Estimated by a model fitted to DFT

With ML-estimated HSE06 hybrid DFT, we obtain for an Y–Li defect pair (Y_Si–Li_i) in beta-N4Si3 (#176) a binding energy (positive if they attract) (Y_Si(0) + Li_i(+1) → Y_Si–Li_i(+1)) of 0.54 eV.
Calculations on As on Si's site next to interstitial Li in diamond cubic Si (Fd-3m) with surrogate HSE06 hybrid DFT yield a binding energy (positive if they attract) (As_Si(+1) + Li_i(+1) → As_Si–Li_i(+2)) of -0.47 eV.
With estimated HSE06 hybrid DFT, we obtain for C interstitial migration in θ-Al2O3 (4+ charge state) a migration barrier of 1.71 eV.
Calculations on Hf on B's site next to Hf on B's site in h-BN (P63/mmc) with ML-estimated HSE06 hybrid DFT (remark: shallow levels aren't counted) yield a transition level below conduction band (+2/+1) of 2.8 eV.
Calculations on a B–Ni defect pair (B_Sc–Ni_i) in cubic O3Sc2 (#206) with ML-HSE06 hybrid DFT (remark: shallow levels aren't counted) yield a transition level below conduction band (+1/0) of 2.32 eV.
With surrogate HSE06 hybrid DFT, we obtain for a P–S defect pair (P_Si–S_O) in α-quartz O2Si (#154) a binding energy (positive if they attract) (Fermi level at mid-gap) of 0.24 eV.
With ML-r2SCAN meta-GGA, we obtain for Ta migration by the interstitial mechanism in La2O3 (P-3m1) (hexagonal, charge +1) a migration barrier of 1.4 eV.
With ML-predicted HSE06 hybrid DFT, we obtain for a F–Ni defect pair (F_O–Ni_Si) in N2OSi2 (#36) (remark: shallow levels aren't counted) a transition level below conduction band (0/-1) of 4.83 eV.
With estimated HSE06 hybrid DFT, we obtain for B on Hf's site next to P on Hf's site in monoclinic HfO2 (P21/c) (remark: shallow levels aren't counted) a transition level below conduction band (-4/-5) of 0.02 eV.
With estimated HSE06 hybrid DFT, we obtain for a B–Mg defect pair (B_Zr–Mg_Zr) in zircon (O4SiZr) a binding energy (positive if they attract) (B_Zr(-1) + Mg_Zr(0) → B_Zr–Mg_Zr(-1)) of 1.21 eV.
With estimated HSE06 hybrid DFT, we obtain for Ga on W's site next to interstitial Co in 2H-WSe2 (P63/mmc) a binding energy (positive if they attract) (Ga_W(-2) + Co_i(+1) → Ga_W–Co_i(-1)) of 1.04 eV.
Calculations on As on La's site next to Ca on La's site in rhombohedral LaAlO3 (R-3c) with ML-predicted HSE06 hybrid DFT yield a binding energy (positive if they attract) (between neutral defects) of 2.25 eV.
With estimated HSE06 hybrid DFT, we obtain for interstitial C next to interstitial Cl in diamond-cubic Ge (Fd-3m) a binding energy (positive if they attract) (C_i(0) + Cl_i(0) → C_i–Cl_i(0)) of 1.58 eV.
With surrogate HSE06 hybrid DFT, we obtain for As interstitial migration in zircon-type HfO4Si (1+ charge state) a migration barrier of 0.68 eV.
Calculations on Co migration by the interstitial mechanism in Cu2O (Pn-3m) (cuprite, charge +1) with estimated r2SCAN meta-GGA yield a migration barrier of 0.7 eV.
With estimated HSE06 hybrid DFT, we obtain for a N–W defect pair (N_As–W_Ga) in AsGa a binding energy (positive if they attract) (N_As(0) + W_Ga(+2) → N_As–W_Ga(+2)) of 0.12 eV.
With ML-predicted HSE06 hybrid DFT, we obtain for Al on Si's site next to Sc on C's site in 3C-SiC (F-43m) a binding energy (positive if they attract) (Al_Si(-1) + Sc_C(+1) → Al_Si–Sc_C(0)) of 1.09 eV.
Calculations on a S–Y defect pair (S_O–Y_Ge) in alpha-quartz GeO2 with estimated HSE06 hybrid DFT (remark: shallow levels aren't counted) yield a transition level above valence band (0/-1) of 2.94 eV.
Calculations on diffusion of Y-site Hf via Y vacancies in bixbyite O3Y2 (2- charge state) with estimated HSE06 hybrid DFT yield a migration barrier of 2.88 eV.
Calculations on Co interstitial migration in OZn (neutral charge state) with ML-r2SCAN meta-GGA yield a migration barrier of 0.44 eV.
With ML-predicted HSE06 hybrid DFT, we obtain for an As–Mn defect pair (As_N–Mn_Al) in AlN a binding energy (positive if they attract) (between neutral defects) of 1.03 eV.
With ML-estimated HSE06 hybrid DFT, we obtain for Mn on Sn's site next to Te on O's site in rutile SnO2 (P42/mnm) a binding energy (positive if they attract) (Mn_Sn(+1) + Te_O(+2) → Mn_Sn–Te_O(+3)) of 1.08 eV.
With ML-predicted HSE06 hybrid DFT, we obtain for a F–O defect pair (F_Ge–O_i) in zinc blende GeSi (compositionally ordered alloy) a binding energy (positive if they attract) (Fermi level at the conduction band's bottom) of 1.45 eV.
With ML-estimated HSE06 hybrid DFT, we obtain for a Sr–Te defect pair (Sr_Cd–Te_i) in CdTe a binding energy (positive if they attract) (between neutral defects) of 0.25 eV.